However they are worded, all statements below give machine-learned estimates of the named method's results, not calculations or measurements. Some random noise has been added.

We report the ML-HSE06 neutral-pair binding energy (positive when the pair is more stable than its separate neutral parts) for germanium containing H on the Ge sublattice and the Mo interstitial as nearest neighbours as 2.21 eV.
What does ML-HSE06 give for the defect-defect binding energy of substitutional Ta on the Si site as a nearest neighbour of the Ge vacancy in SiGe, ordered as zinc blende (the real alloy is random) (remark: all defects neutral)? 2.9 eV.
The ML-HSE06 prediction for the incremental interstitial binding energy of the S_i defect added to the dopant-decorated vacancy SV in silicon (remark: all defects neutral) is 5.3 eV.
The stepwise interstitial binding energy obtained with ML-HSE06 for the Ta_i defect held at a vacancy whose nearest neighbours include four In in Ge (Fd-3m) (remark: all defects neutral) is about 1.4 eV.
Within the ML-HSE06 approximation, the pairing energy (isolated neutral defects minus neutral pair, positive if bound) for substitutional Mo in the first coordination shell of interstitial Sc in Si takes the value about 1.9 eV.
Using ML-HSE06, we find that the pair dissociation energy (energy needed to split the neutral pair into isolated neutral defects) for one Nb atom in place of a host Si atom adjacent to W occupying one Si site in silicon is 2.7 eV.
ML-HSE06 | an interstitial N atom in the first coordination shell of Au at an interstitial site in Si (Fd-3m) | association energy (energy released on pairing, with all species neutral) | 1.3 eV
